According to ML-r2SCAN, BiAl2Se4 (space group P4/nnc) has a Poisson ratio of 0.17.

According to ML-r2SCAN, Ba3SrCo4Cu8Si8 (space group P-3m1) has a Poisson ratio of 0.26.

At the ML-r2SCAN level, La₁₄Mo₁₄N₈RbSi₁₄ (space group Amm2) shows a Poisson ratio of 0.27.

At the ML-r²SCAN+U level, MoNiO₄ (space group Cmcm) shows a Poisson ratio of 0.26.

According to ML-r2SCAN, MgZn3F8 (space group Cm) has a Poisson ratio of 0.36.

At the ML-r2SCAN level, GaLa₃Pd₄ (space group R3̄m) shows a Poisson ratio of 0.39.

At the ML-r2SCAN level, Ca₂F₈K₂Sr (space group R3̄m) shows a Poisson ratio of 0.30.

At the ML-r2SCAN level, Ti6Hf2ON3 (space group C2/m) shows a Poisson ratio of 0.26.

According to ML-r2SCAN, CaPtS₆Te (space group P1̄) has a Poisson ratio of 0.28.

At the ML-r2SCAN level, VZn₈Zr₃ (space group R3m) shows a Poisson ratio of 0.24.

At the ML-r2SCAN level, As₆Mn₃Mo₄Ni₂₇Sc₂ (space group P4/mmm) shows a Poisson ratio of 0.32.

According to ML-r2SCAN, La3YIn12 (space group P4/mmm) has a Poisson ratio of 0.27.

At the ML-r2SCAN level, Ir₃NbRuSn₄W₃ (space group Cmcm) shows a Poisson ratio of 0.31.

At the ML-r2SCAN level, Cs₃HO₈Se₂ (space group R3) shows a Poisson ratio of 0.31.

According to ML-r2SCAN, GaIrNiV (space group Pmmm) has a Poisson ratio of 0.32.

At the ML-r²SCAN+U level, O₈TaV₃ (space group C2/m) shows a Poisson ratio of 0.32.